Machine-learning estimates, not calculations

ML-predicted r2SCAN+rVV10 predicts that rhombohedral NiBr2(0001)/orthorhombic Sc2S3(001) has a work of separation of 0.3 J/m².
ML-predicted r2SCAN+rVV10 gives triclinic Nb2Se9(001)/rhombohedral CuRhO2(01-12) a work of separation of 1.6 J/m².